Surrogate-model predictions

I41md NbP(001) on P4/nmm PbBrF(001) was studied in ML-r2SCAN+rVV10 (remark: this method failed a lab check: work of separation), where its work of separation equals 1.46 J/m^2.
a hexagonal La (0001)/orthorhombic Ni3B (001) stack was studied in ML-r2SCAN+rVV10, where its work of separation equals 3.59 J/m^2.
Within ML-r2SCAN+rVV10, a hexagonal GdInO3 (10-10)/cubic ScPtSb (100) stack is found to have a work of separation of 1.86 J/m^2.
I4/mcm CuAl2(101) on R-3m KLuS2(10-14) was studied in ML-r2SCAN+rVV10 (remark: this method failed a lab check: work of separation), where its work of separation equals 0.66 J/m^2.
Within ML-r2SCAN+rVV10, Pmmn Cu3Al(001) on P63/mmc Mg(0001) is found to have a work of separation of 2.1 J/m^2.
a tetragonal FePt (001)/cubic Cu3VSe4 (100) stack was studied in ML-r2SCAN+rVV10 (remark: this method failed a lab check: work of separation), where its work of separation equals 2.09 J/m^2.
Within ML-r2SCAN+rVV10, a tetragonal Bi2O2Te (101)/monoclinic BiS2 (10-1) stack is found to have a work of separation of 0.73 J/m^2.
Within ML-r2SCAN+rVV10, a cubic Cu3Au (100)/hexagonal VB2 (10-12) stack is found to have a work of separation of 3.89 J/m^2.
Within ML-r2SCAN+rVV10, a hexagonal Pr (0001)/cubic Fe (110) stack is found to have a work of separation of 3.17 J/m^2.
Within ML-r2SCAN+rVV10, a tetragonal Pt3Ge (112)/cubic NdPdBi (110) stack (remark: this method failed a lab check: work of separation) is found to have a work of separation of 2.57 J/m^2.
a tetragonal TaMoN (001)/cubic TmNiSb (110) stack was studied in ML-r2SCAN+rVV10 (remark: this method failed a lab check: work of separation), where its work of separation equals 1.76 J/m^2.
a trigonal La2O3 (0001)/rhombohedral GaF3 (10-14) stack was studied in ML-r2SCAN+rVV10, where its work of separation equals 1.92 J/m^2.
a hexagonal Ti2GaC (0001)/trigonal PbSb2O6 (11-20) stack was studied in ML-r2SCAN+rVV10 (remark: this method failed a lab check: work of separation), where its work of separation equals 5.06 J/m^2.
a hexagonal Ru (10-10)/cubic Rb2PtCl6 (111) stack was studied in ML-r2SCAN+rVV10 (remark: this method failed a lab check: work of separation), where its work of separation equals 1.07 J/m^2.
Within ML-r2SCAN+rVV10, Pnma Cr3C(010) on P6/mmm TaB2(0001) is found to have a work of separation of 6.13 J/m^2.
Within ML-r2SCAN+rVV10, the IrO2 (101)–W (110) interface (remark: this method has passed no lab check, and failed one on pairs that react) is found to have a work of separation of 5.03 J/m^2.
Within ML-r2SCAN+rVV10, the brookite-type TiO2 (110)–Pt3Sn (111) interface (remark: this method failed a lab check: a work of adhesion's change between two substrates) is found to have a work of separation of 0.91 J/m^2.
a tetragonal NbP (101)/hexagonal Pd2Ge (11-21) stack was studied in ML-r2SCAN+rVV10, where its work of separation equals 2.71 J/m^2.
a cubic PtIn2 (111)/rhombohedral Ti2O3 (0001) stack was studied in ML-r2SCAN+rVV10, where its work of separation equals 1.67 J/m^2.
P4/mbm V3B2(100) on Im-3m Nb(110) was studied in ML-r2SCAN+rVV10, where its work of separation equals 5.34 J/m^2.
Within ML-r2SCAN+rVV10, an orthorhombic Ti3B4 (001)/trigonal IrGe4 (10-11) stack is found to have a work of separation of 2.99 J/m^2.
Within ML-r2SCAN+rVV10, the Li2O (110)–Al (001) interface (remark: this method failed a lab check: a work of adhesion's change between two substrates) is found to have a work of separation of 1.46 J/m^2.
Within ML-r2SCAN+rVV10, a tetragonal Nb3Si2 (100)/trigonal Zr5Te6 (11-20) stack is found to have a work of separation of 2.76 J/m^2.
an orthorhombic ZrPtGe (100)/tetragonal ZnGeAs2 (100) stack was studied in ML-r2SCAN+rVV10 (remark: this method failed a lab check: work of separation), where its work of separation equals 2.86 J/m^2.
a cubic Nb3Ge (100)/orthorhombic HfGe2 (010) stack was studied in ML-r2SCAN+rVV10, where its work of separation equals 3.8 J/m^2.
a hexagonal TaS2 (0001)/cubic YbIn (100) stack was studied in ML-r2SCAN+rVV10, where its work of separation equals 2.43 J/m^2.
a cubic YbPd (110)/trigonal Sm2O2S (0001) stack was studied in ML-r2SCAN+rVV10 (remark: this method failed a lab check: work of separation), where its work of separation equals 1.32 J/m^2.
Within ML-r2SCAN+rVV10, the C-terminated WC (0001)–Tl (0001) interface (remark: this method has passed no lab check, and failed one on pairs that react) is found to have a work of separation of 2.02 J/m^2.
a tetragonal Pt2Si (100)/orthorhombic CoB (210) stack was studied in ML-r2SCAN+rVV10, where its work of separation equals 3.24 J/m^2.
Within ML-r2SCAN+rVV10, a cubic TaIr3 (111)/cubic Al (110) stack is found to have a work of separation of 3.9 J/m^2.
RuAl(110) on N-ended MoN(11−20) (δ-MoN structure) was studied in ML-r2SCAN+rVV10 (remark: this method has passed no lab check, and failed one on pairs that react), where its work of separation equals 2.65 J/m^2.
a hexagonal Be (0001)/orthorhombic Ag3Sn (100) stack was studied in ML-r2SCAN+rVV10, where its work of separation equals 1.92 J/m^2.